Calculated results with some random noise added

Formula  Case  Functional  Result
zinc-blende InP  Mg_In-S_P complex  approximate HSE06  equilibrium binding energy at the valence band's top 0.77 eV
germanium  C on Ge's site next to interstitial Li  approximate HSE06  binding energy (positive if they attract) (between neutral defects) -0.09 eV